Estimates, from a fitted model

# ML-estimated bulk modulus [GPa]
MnMg2O4 = 150
YAg2Ge = 90
caesium hexachlororuthenate(IV) = 12
Tb4AlNi = 57
MnP0.97B0.03S3 = 33
Co5Nb4Bi5 = 120
Mn2Cu = 100
gallium(III) hydride = 9
Ce3BiS6 = 65
Co0.9Sn0.1 = 170
Ni4Rh = 200
YbPrS3 = 80
KBaBr3 = 18
P3Al0.98Ga0.02 = 77
Ba4Ge23 (Pm-3n) = 57
Be3B2Ge6O18 = 120
BaNaH3 = 27
Li2Ag2SnSb2Se7 = 36
RbZn6GeSN5 = 110
Li6Ti1.8Si0.2O7 = 80
CeAlNi4 = 140
PdPbSe4 = 41
BaBe3Ni2Sb4 = 73
molybdenum monocarbide = 350
CdCoF4 = 100
KGa4CoO6F3 = 100
ZrAsSe = 100
Na3Co2I7 = 12
Rb3AlO3 = 44
RbCa9P3ICl9 = 32
Cu3N0.9016S0.0784O0.05 = 110
Tl3In3PbBr14 = 14